IrMg gate on HfO₂
functional: ML-r2SCAN meta-GGA
remark: a learned potential made the glass
ideal work of separation with unrelaxed surfaces: 2.73 J/m^2

HfN(100) contact to 1L Sb₂Te₃
functional: ML-r2SCAN+rVV10
work of separation without relaxation: 1.57 J/m^2

orthorhombic BeCl₄K₂ (Pnma)
functional: ML-r2SCAN+rVV10
effective mass of holes: 3.07 m₀

BaZn2Se2I2O12 (Pnma), O vacancy
functional: ML-DD-RSH-CAM
remark: further charges may be stable
E(1+/0) - E_VBM: 2.86 eV

In0.4375Al0.5625P0.625Sb0.375/Al0.375Ga0.625As0.875Sb0.125 on InP(001)
functional: ML-HSE06 with spin–orbit coupling
remark: this method failed a lab check
valence band lineup (In₀.₄₃₇₅Al₀.₅₆₂₅P₀.₆₂₅Sb₀.₃₇₅ measured from Al₀.₃₇₅Ga₀.₆₂₅As₀.₈₇₅Sb₀.₁₂₅): -0.08 eV

a-Si₀.₃₉Al₀.₂₈La₀.₂₂Sr₀.₁₁O₁.₆₄
functional: ML-r2SCAN meta-GGA
remark: a learned potential made the glass
static dielectric constant: 10.3

Mg6Pt16In7 (Fm-3m), (311) surface
functional: ML-r2SCAN meta-GGA
specific surface energy: 1.26 J/m^2

monoclinic Au₂TcTl₅ (C2/m)
functional: ML-r2SCAN+rVV10
modulus of rigidity: 11.5 GPa

CuZn(110)/fluorite-structured SrF₂(111) interface
functional: ML-r2SCAN+rVV10
remark: this method failed a lab check
work of separation: 0.40 J/m^2

Hf3Rh5 on BeTe(001)
functional: ML-r2SCAN meta-GGA
interfacial energy σ: 1.04 J/m^2

NaI (Fm-3m)
functional: ML-HSE06 hybrid DFT
electronic contribution to the dielectric constant: 3.21

monoclinic As₄K₂P₆Si₆Zn (Cc)
functional: ML-r2SCANh
remark: without LO-TO splitting
maximum zone-center phonon frequency (no LO-TO splitting): 512 cm^-1

tetragonal CsCu₂Se₂ (I4/mmm)
functional: ML-r2SCAN meta-GGA
remark: without LO-TO splitting
maximum zone-center phonon frequency (no LO-TO splitting): 218 cm^-1

trigonal Mo₂O₈RhTl (P-3m1)
functional: ML-r2SCAN meta-GGA
conduction-band effective mass: 2.55 m₀

tetragonal GeO₂Sc₂Si (P-4m2)
functional: ML-r2SCAN meta-GGA
plasma frequency: 3.30 eV

monoclinic AcAsO₃ (P2₁/m)
functional: ML-r2SCAN, quasi-harmonic to first order
αV/3 at room temperature (r2SCAN): 11.9 ×10⁻⁶ K⁻¹

MgCu₂(110) on a RuSb₂(010) substrate
functional: ML-r2SCAN+rVV10
remark: this method failed a lab check
work of separation: 2.03 J/m^2

β-Al₁.₂₅Ga₀.₇₅O₃/β-Al₁.₂₅In₀.₂₅Ga₀.₅O₃, coherently strained to (010)-oriented β-Al₀.₅In₀.₂₅Ga₁.₂₅O₃
functional: an ML model of a dielectric-dependent hybrid with spin–orbit coupling
remark: this method failed a lab check
valence band lineup (β-Al₁.₂₅Ga₀.₇₅O₃ measured from β-Al₁.₂₅In₀.₂₅Ga₀.₅O₃): 0.08 eV

tetragonal As₂Ce₃Cu₆P₄ (P4₂/mcm), (112) surface plane
functional: ML-r2SCAN meta-GGA
workfunction: 3.94 eV

monoclinic Mn₂ZrF₈·6H₂O (C2/c)
functional: ML-r2SCAN+U
effective mass of holes: 36 m₀

monoclinic Ba₂Bi₃Pa (C2/m)
functional: ML-r2SCAN meta-GGA
electronic contribution to the dielectric constant: 14.8

cubic Cu₂MnSn (Fm-3m), (100) surface plane
functional: ML-r2SCAN meta-GGA
workfunction: 4.36 eV

monoclinic AsP₃Si₂Zn₂ (C2), at 300 K
functional: ML-r2SCAN meta-GGA
lattice thermal conductivity κ_pure of isotopically pure material: 24.2 W/m·K

IrTe₂ contact to 1L MoTe₂
functional: ML-r2SCAN+rVV10
work of separation without relaxation: 0.35 J/m^2